Estimated by a model fitted to DFT

ML-HSE06 gives a Sr atom occupying a Hf site next to an extra, interstitial Cr atom in monoclinic HfO2 (P21/c) a pair binding energy (Sr_Hf(-2) + Cr_i(+2) → Sr_Hf–Cr_i(0)) of 1.42 eV.

surrogate HSE06 gives the first-neighbour pair formed by an extra W atom between lattice sites and S at a site normally held by Se in 2H-WSe2 an energy lowering upon pairing, S_Se(0) + W_i(+1) → S_Se–W_i(+1) of 0.09 eV.

ML-estimated HSE06 predicts that a complex of a P_Hf substitution and an extra, interstitial N atom in HfSiO4 (I41/amd) has a complex binding energy, P_Hf(-1) + N_i(-2) → P_Hf–N_i(-3) of 0.95 eV.

ML-predicted HSE06 gives Sn occupying one Ge site as a nearest neighbour of the Mn_i defect in rutile GeO2 (P42/mnm) a binding energy with the Fermi level at mid-gap of 0.02 eV.

estimated HSE06 predicts that a La_Ga substitution beside a carbon atom occupying a gallium site in wurtzite GaN has a binding energy (positive if they attract) (Fermi level at mid-gap) of 0.88 eV.

ML-predicted HSE06 gives substitutional P on the Y sublattice beside In on the Y site in bixbyite Y2O3 a binding energy (positive if they attract) (between neutral defects) of 0.36 eV.

ML-estimated HSE06 gives the Mn-on-Al substitution and a single Al interstitial on neighbouring sites in w-AlN a binding energy of the -2 complex of 1.34 eV.

ML-HSE06 gives a Cu interstitial paired with an O_i interstitial in 4H-SiC a complex binding energy with E_F at the conduction band's bottom of 0.62 eV.

ML-predicted HSE06 gives the Be_Si-Lu_Si complex in α-quartz SiO2 (P3221) a stabilization energy of the pair in Be_Si(-1) + Lu_Si(-1) → Be_Si–Lu_Si(-2) of 0.3 eV.

ML-HSE06 gives Y at a site normally held by La paired with an extra Cl atom between lattice sites at nearest-neighbour distance in hexagonal La2O3 an energy gain upon Y_La(0) + Cl_i(-1) → Y_La–Cl_i(-1) of 0.37 eV.

ML-HSE06 predicts that I on As's site next to interstitial Li in In0.5Ga0.5As, with In and Ga in alternate (001) planes (the real alloy is mostly random) has an association energy for I_As(+2) + Li_i(+1) + 2 e⁻ → I_As–Li_i(+1) of -0.35 eV.

ML-estimated HSE06 predicts that substitutional P on the Ca site as a nearest neighbour of the Ba_Ca substitutional defect in fluorite CaF2 has a binding energy (positive if they attract) (Ba_Ca(0) + P_Ca(+1) → Ba_Ca–P_Ca(+1)) of 0.38 eV.

surrogate HSE06 predicts that a F atom occupying an O site paired with Sc replacing a Ga atom in monoclinic Ga2O3 has a pair binding energy (F_O(+1) + Sc_Ga(0) → F_O–Sc_Ga(+1)) of 0.08 eV.

surrogate HSE06 gives a vacancy of B next to interstitial Cu in cubic BN a complex binding energy, v_B(-3) + Cu_i(+1) → v_B–Cu_i(-2) of 5.85 eV.

ML-predicted HSE06 predicts that the Cd_Zn-V_Zn pair in InGaZnO4 (P2/m) (an ordered alloy) has a binding energy for E_F pinned at the valence band's top of 0.38 eV.

surrogate HSE06 gives the first-neighbour pair formed by the Hf-on-Ga substitution and the Nb_Ga substitutional defect in zinc-blende GaAs an association energy for Hf_Ga(+1) + Nb_Ga(+2) → Hf_Ga–Nb_Ga(+3) of -0.52 eV.